Calculated results with some random noise added

Q: What does approximate HSE give for the complex formed by Zr-site Sc and Zr-site Ti in monoclinic zirconium oxide (remark: the host may rearrange around Sc_Zr–Ti_Zr(+1); the host may rearrange around Sc_Zr–Ti_Zr(+2))?
A: The transition level above valence band (+2/+1) is 0.84 eV.

Task: estimate the approximate HSE result for Bi on Ge's site next to C on Ge's site in diamond-cubic Ge in Fd-3m.
Answer: binding energy (positive if they attract) (between neutral defects) -0.01 eV

Task: estimate the approximate HSE result for the complex formed by Mg-site Na and an interstitial H atom in periclase (magnesium monoxide).
Answer: binding energy (positive if they attract) (Fermi level at the conduction band's bottom) -0.11 eV

Task: estimate the approximate HSE result for the complex formed by substitutional B and substitutional Pt in c-elemental silicon.
Answer: transition level below conduction band (0/-1) -0.05 eV